compound  symmetry  system  functional  remark  result
InAlAs2(001) contacted by lanthanum monosulfide  -  -  ML-r²SCAN with HSE06 band edges  this method failed a lab check  electron barrier 0.56 eV
AgNY3 (2 1 1)  Pm-3m  -  ML-r2SCAN meta-GGA  -  work function 2.80 eV
amorphous Hf50Zr25Ta13La12 oxide  -  -  ML-r²SCAN+rVV10  a learned potential made the glass  density 7.91 g/cm³
O6RhWY  Pna21  V_{Rh}^{0}, rhodium-rich environment  ML-r2SCAN meta-GGA  -  formation energy 3.35 eV
Ti in Ir at 600 K  -  -  ML-r2SCAN meta-GGA  -  free energy of segregation to grain boundaries -0.21 eV
zirconium trialuminide (10-10)  P6/mmm  -  ML-r²SCAN+rVV10  -  surface energy 1.66 J/m²
SiBAlMgOx glass (Si:B:Al:Mg = 76:11:10:3)  -  -  ML-r2SCAN meta-GGA  a learned potential made the glass  static dielectric constant 4.08
Ac5O12Pd2  C2/m  -  ML-r2SCAN meta-GGA  -  predicted band gap 0.00 eV
arsenic triselenide  P21/c  Sb_{Se}, at the allowed chemical potentials that minimize its formation energy  ML-r²SCAN+rVV10 with HSE06 band edges  further charges may be stable  formation energy with Fermi level in mid gap 1.18 eV
TlCuF3  I4/mcm  neutral F vacancy, F-rich  ML-r2SCAN meta-GGA  -  formation energy 3.67 eV
HfNb2O7  Pa-3  -  ML-r2SCAN meta-GGA  -  static dielectric constant 11.5
crystalline WHfC2/a-Al2O3  -  -  ML-r2SCAN meta-GGA  a learned potential made the glass  unrelaxed work of separation 1.51 J/m²
BaSiOx glass (Ba:Si = 60:40)  -  -  ML-r²SCAN with HSE06's shift  a learned potential made the glass; this method failed a lab check  predicted Tauc gap 5.34 eV
calcium zirconium sulfide  P21/m  -  ML-r2SCAN meta-GGA  -  electron effective mass 0.78 electron masses
Ga2LiSr (1 0 1)  I4/mmm  -  ML-r²SCAN+rVV10  -  work function 2.82 eV
copper aluminum disulfide (110)/cubic cadmium selenide (110) junction  -  -  ML-r²SCAN+rVV10 with HSE06 band edges  -  valence offset (film less substrate) 0.23 eV
C14H18O8 (0 0 1)  P21  -  ML-r²SCAN+U  -  ionization energy 5.99 eV
bcc tungsten  -  dilute limit of Sc doping  ML-r2SCAN meta-GGA  -  heat of solution from its element 0.17 eV
LuRu2Sc (3 3 1)  Fm-3m  -  ML-DFT (PBEsol)  -  surface energy 2.08 J/m²
Pd2RaS4  P21/m  -  ML-HSE06 hybrid DFT  -  predicted band gap 1.80 eV
Ge2Se6Si (0 1 1)  Ibam  -  ML-r²SCAN+rVV10  -  surface energy 0.28 J/m²
Nb5Pd4Pt  P4/mmm  -  ML-r2SCAN meta-GGA  -  shear modulus 88 GPa
Ti6V10Fe7Ru10  C2/c  -  ML-r2SCAN meta-GGA  -  bulk modulus 203 GPa
Al2Se15Si3Y20  I4/mmm  -  ML-r2SCAN meta-GGA  -  bulk modulus 75 GPa